Estimated by a model fitted to DFT

{"compound": "NbRh3 (111)/CaGa4O7 (100)", "method": "surrogate r2SCAN+rVV10", "remark": "this method failed a lab check: work of separation", "work of separation [J/m²]": 2.5}
{"compound": "SrHg (100)/SrBi2Ta2O9 (100)", "method": "surrogate r2SCAN+rVV10", "remark": "this method failed a lab check: work of separation", "work of separation [J/m²]": 2.41}
{"compound": "CoSi (100)/hexagonal Co (0001)", "method": "surrogate r2SCAN+rVV10", "work of separation [J/m²]": 4.04}
{"compound": "Ni3P (110)/NdTe (100)", "method": "surrogate r2SCAN+rVV10", "work of separation [J/m²]": 1.82}
{"compound": "V3Si (110)/Sc2Si2O7 (010)", "method": "surrogate r2SCAN+rVV10", "remark": "this method failed a lab check: work of separation", "work of separation [J/m²]": 2.14}
{"compound": "Pm-3m YZn(110) on P3121 GeO2(01-11)", "method": "surrogate r2SCAN+rVV10", "remark": "this method failed a lab check: work of separation", "work of separation [J/m²]": 3.46}
{"compound": "Pm-3m LaPd3(100) on Im-3m Li(110)", "method": "surrogate r2SCAN+rVV10", "work of separation [J/m²]": 2.87}
{"compound": "ScAl3 (111)/BaAg2 (011)", "method": "surrogate r2SCAN+rVV10", "work of separation [J/m²]": 1.46}
{"compound": "LiTl (110)/Lu2Ti2O7 (110)", "method": "surrogate r2SCAN+rVV10", "remark": "this method failed a lab check: work of separation", "work of separation [J/m²]": 1.06}
{"compound": "Nb (110)/Zr5Si3 (10-10)", "method": "surrogate r2SCAN+rVV10", "work of separation [J/m²]": 4.5}
{"compound": "Ag2F (10-10)/TaN (11-20) (P-6m2)", "method": "surrogate r2SCAN+rVV10", "work of separation [J/m²]": 2.82}
{"compound": "Hf (0001)/Bi2Se3 (0001)", "method": "surrogate r2SCAN+rVV10", "remark": "this method failed a lab check: work of separation", "work of separation [J/m²]": 2.63}
{"compound": "Nb5B6 (010)/SbI3 (10-11)", "method": "surrogate r2SCAN+rVV10", "remark": "this method failed a lab check: work of separation", "work of separation [J/m²]": 2.39}
{"compound": "Co2FeAl (110)/Al (100)", "method": "surrogate r2SCAN+rVV10", "work of separation [J/m²]": 3.65}
{"compound": "Mn2Au (103)/CaO (100)", "method": "surrogate r2SCAN+rVV10", "remark": "this method failed a lab check: work of separation", "work of separation [J/m²]": 1.05}
{"compound": "LaPb3 (110)/NiAl (111)", "method": "surrogate r2SCAN+rVV10", "work of separation [J/m²]": 2.22}
{"compound": "P63/mmc Zr(10-10) on R-3c PrAlO3(01-12)", "method": "surrogate r2SCAN+rVV10", "remark": "this method failed a lab check: work of separation", "work of separation [J/m²]": 2.04}
{"compound": "Pm-3m MgPd(100) on C2/m NbAs2(20-1)", "method": "surrogate r2SCAN+rVV10", "work of separation [J/m²]": 2.45}
{"compound": "Sr2Ru3O10 (10-1)/CaS (100)", "method": "surrogate r2SCAN+rVV10", "remark": "this method failed a lab check: work of separation", "work of separation [J/m²]": 1.11}
{"compound": "YRh2 (110)/Nb3Pt (110)", "method": "surrogate r2SCAN+rVV10", "work of separation [J/m²]": 5.34}
{"compound": "Li (100)/TiSi2 (010) (Fddd)", "method": "surrogate r2SCAN+rVV10", "work of separation [J/m²]": 1.87}
{"compound": "C2/m Ni3Sn4(001) on Fm-3m Rh(100)", "method": "surrogate r2SCAN+rVV10", "work of separation [J/m²]": 3.75}
{"compound": "Pd2Ge (10-10)/NbTe4 (100)", "method": "surrogate r2SCAN+rVV10", "work of separation [J/m²]": 1.43}
{"compound": "BaZnF4 (010)/RbLaS2 (0001)", "method": "surrogate r2SCAN+rVV10", "work of separation [J/m²]": 0.19}
{"compound": "RuAl (110)/MnP-type PdSi (111) interface", "method": "surrogate r2SCAN+rVV10", "remark": "this method has passed no lab check, and failed one on pairs that react", "work of separation [J/m²]": 3.59}
{"compound": "Pbcn Mo2C(111) on F-43m NdPdBi(110)", "method": "surrogate r2SCAN+rVV10", "remark": "this method failed a lab check: work of separation", "work of separation [J/m²]": 2.61}
{"compound": "Pm-3m ScAl3(110) on Immm LiC(101)", "method": "surrogate r2SCAN+rVV10", "remark": "this method failed a lab check: work of separation", "work of separation [J/m²]": 0.88}
{"compound": "RuAl (100)/HoS (100)", "method": "surrogate r2SCAN+rVV10", "work of separation [J/m²]": 2.97}
{"compound": "V3B4 (001)/Ti3InN (111)", "method": "surrogate r2SCAN+rVV10", "work of separation [J/m²]": 4.37}
{"compound": "Pm-3m YbIn(100) on F-43m GaP(100)", "method": "surrogate r2SCAN+rVV10", "remark": "this method failed a lab check: work of separation", "work of separation [J/m²]": 2.68}
{"compound": "PdAs2 (111)/Sb (0001)", "method": "surrogate r2SCAN+rVV10", "work of separation [J/m²]": 1.03}
{"compound": "FeNi3 (111)/Ba2TiSi2O8 (100)", "method": "surrogate r2SCAN+rVV10", "remark": "this method failed a lab check: work of separation", "work of separation [J/m²]": 1.01}